Formula, Theory, Remark, Electron barrier [eV]
Sc₂Si₂O₇ (110) contacted by PdTe₂ (0001), ML-r2SCAN+rVV10 with HSE06 band edges, this method failed a lab check, 2.73
I41md NbAs(103) on F-43m CdS(110), ML-r2SCAN+rVV10 with HSE06 band edges, this method failed a lab check, 0.25
P42/nmc Nb4O5(201) on P4/nmm ThOSe(001), ML-r2SCAN+rVV10 with HSE06 band edges, this method failed a lab check, -0.32
LuPO₄ (110) contacted by NiSi (001), ML-r2SCAN+rVV10 with HSE06 band edges, this method failed a lab check, 2.86
Mg₂SiO₄ (101) contacted by ScAl₃ (100), ML-r2SCAN+rVV10 with HSE06 band edges, this method failed a lab check, 2.22
CaGa₂As₂ (101̄4) contacted by HfSiS (001), ML-r2SCAN+rVV10 with HSE06 band edges, this method failed a lab check, 1.01
GdTaO₄ (111̄) contacted by Ta₂AlC (0001), ML-r2SCAN+rVV10 with HSE06 band edges, this method failed a lab check; 4f levels left out, 1.30
ZrS₃ (001) contacted by PtTe₂ (0001), ML-r2SCAN+rVV10 with HSE06 band edges, this method failed a lab check, 0.22
rhombohedral CuAlO₂ (011̄2) contacted by Ni₃Ge (100), ML-r2SCAN+rVV10 with HSE06 band edges, this method failed a lab check, 1.67
BaZrO₃ (100) contacted by tetragonal MoO₂ (100), ML-r2SCAN+rVV10 with HSE06 band edges, this method failed a lab check, 2.89
BaMg₂As₂ (0001) contacted by TiSi₂ (010) (Fddd), ML-r2SCAN+rVV10 with HSE06 band edges, this method failed a lab check, 0.47
Pmmn Cu3Sn(001) on Immm RbO(011), ML-r2SCAN+rVV10 with HSE06 band edges, this method failed a lab check, 2.71
RbLuO₂ (0001) contacted by AlB2-type YSi₂ (101̄0), ML-r2SCAN+rVV10 with HSE06 band edges, this method failed a lab check, 4.40
ZnIn₂Se₄ (001) contacted by NiAs (101̄1), ML-r2SCAN+rVV10 with HSE06 band edges, this method failed a lab check, 0.62
Ca₃Ti₂O₇ (100) contacted by AlB2-type YSi₂ (101̄1), ML-r2SCAN+rVV10 with HSE06 band edges, this method failed a lab check, 0.28
CaCN₂ (011̄2) contacted by MgPd (110), ML-r2SCAN+rVV10 with HSE06 band edges, this method failed a lab check, 2.27